Machine-learning estimates, not calculations

Cu2SnTe3 (010) [Imm2] with a Cr2AlC (10-10) [P63/mmc] overlayer; ML-r2SCAN+rVV10; work of interfacial separation: 1.16 J/m²
La2SiO5 (−101)/Sr (111) interface; ML-r2SCAN+rVV10 (remark: this method failed a lab check: a work of adhesion's change between two substrates); work of separation (WoS): 0.75 J/m²
Pm-3m SrHg(110) on Fm-3m La(111); ML-r2SCAN+rVV10; work of interfacial separation: 1.42 J/m²
P4/mmm FePt(101) on Pnnm Pd2B(010); ML-r2SCAN+rVV10; work of interfacial separation: 3.22 J/m²
Ag2ZnSnS4 (110) [I-42m] with a NbIr (101) [P4/mmm] overlayer; ML-r2SCAN+rVV10 (remark: this method failed a lab check: work of separation); work of interfacial separation: 2.32 J/m²
Sr3Sn2O7 (100) [Cmcm] with a ZrSi2 (010) [Cmcm] overlayer; ML-r2SCAN+rVV10 (remark: this method failed a lab check: work of separation); work of interfacial separation: 1.18 J/m²
SmRh (100) [Pm-3m] with an In (101) [I4/mmm] overlayer; ML-r2SCAN+rVV10; work of interfacial separation: 2.96 J/m²
Zr-terminated SrZrO3 (101)/Pt (111) interface; ML-r2SCAN+rVV10 (remark: this method failed a lab check: a work of adhesion's change between two substrates); work of separation (WoS): 1.43 J/m²
MoB (001) [I41/amd] with a TaN (100) [Fm-3m] overlayer; ML-r2SCAN+rVV10; work of interfacial separation: 4.55 J/m²
Rb2O (100) [Fm-3m] with a TiAl3 (101) [I4/mmm] overlayer; ML-r2SCAN+rVV10 (remark: this method failed a lab check: work of separation); work of interfacial separation: 0.54 J/m²
Ag2F (10-10) [P-3m1] with a Co2FeGa (111) [Fm-3m] overlayer; ML-r2SCAN+rVV10; work of interfacial separation: 2.42 J/m²
LiNbO2 (0001) [P63/mmc] with a Fe2O3 (0001) [R-3c] overlayer; ML-r2SCAN+rVV10; work of interfacial separation: 2.09 J/m²
TaO2 (101) [P42/mnm] with a Pd2Si (11-21) [P-62m] overlayer; ML-r2SCAN+rVV10; work of interfacial separation: 2.04 J/m²
FePt (101) [P4/mmm] with a Ti5Se4 (100) [I4/m] overlayer; ML-r2SCAN+rVV10; work of interfacial separation: 2.16 J/m²
P63/mmc Ti2AlC(0001) on P42/mmc PtS(101); ML-r2SCAN+rVV10 (remark: this method failed a lab check: work of separation); work of interfacial separation: 3.9 J/m²
Pnnm NiSb2(101) on C2/m MgV2O6(001); ML-r2SCAN+rVV10 (remark: this method failed a lab check: work of separation); work of interfacial separation: 0.45 J/m²
Fd-3m YPt2(110) on Fd-3m TiW(100) [bcc (100)]; ML-r2SCAN+rVV10; work of interfacial separation: 4.28 J/m²
BPO4 (100) [I-4] with a NbB (001) [Cmcm] overlayer; ML-r2SCAN+rVV10 (remark: this method failed a lab check: work of separation); work of interfacial separation: 0.96 J/m²
Cu2CdSnS4 (001) [I-42m] with a CaCN2 (01-12) [R-3m] overlayer; ML-r2SCAN+rVV10; work of interfacial separation: 0.55 J/m²
CuBS2 (103) [I-42d] with a Co (10-11) [P63/mmc] overlayer; ML-r2SCAN+rVV10 (remark: this method failed a lab check: work of separation); work of interfacial separation: 1.93 J/m²
Hf (10-10) [P63/mmc] with a VTc (110) [Pm-3m] overlayer; ML-r2SCAN+rVV10; work of interfacial separation: 4.64 J/m²
Au(111) on YVO4(110) (zircon structure); ML-r2SCAN+rVV10 (remark: this method failed a lab check: a work of adhesion's change between two substrates); work of separation (WoS): 0.5 J/m²
MnIr (101) [P4/mmm] with a LaZn (110) [Pm-3m] overlayer; ML-r2SCAN+rVV10; work of interfacial separation: 3.01 J/m²
baddeleyite-type HfO2 (001)/CuPd (110) interface; ML-r2SCAN+rVV10 (remark: this method failed a lab check: a work of adhesion's change between two substrates); work of separation (WoS): 1.4 J/m²
CuInS2 (110) [I-42d] with a NbRh3 (100) [Pm-3m] overlayer; ML-r2SCAN+rVV10 (remark: this method failed a lab check: work of separation); work of interfacial separation: 2.41 J/m²
Y5Si3 (10-10) [P63/mcm] with a Cd (0001) [P63/mmc] overlayer; ML-r2SCAN+rVV10; work of interfacial separation: 1.94 J/m²
SiC (111)A [F-43m] with a HfB2 (0001) [P6/mmm] overlayer; ML-r2SCAN+rVV10 (remark: this method failed a lab check: work of separation); work of interfacial separation: 5.33 J/m²
Pm-3m FeCo(110) on Pm-3m NbIr3(110); ML-r2SCAN+rVV10; work of interfacial separation: 5.12 J/m²
I-4 Zr3Te(110) on Cmcm YGe(001); ML-r2SCAN+rVV10; work of interfacial separation: 3.08 J/m²
Gd3NbO7 (010) [Cmcm] with a Bi2TeO6 (010) [Cmce] overlayer; ML-r2SCAN+rVV10; work of interfacial separation: 1.86 J/m²
P42/mnm TaO2(100) on I4/mmm TiAl3(101); ML-r2SCAN+rVV10; work of interfacial separation: 2.05 J/m²
MgAl2O4 (110) [Fd-3m] with a Mg (0001) [P63/mmc] overlayer; ML-r2SCAN+rVV10 (remark: this method failed a lab check: work of separation); work of interfacial separation: 1.03 J/m²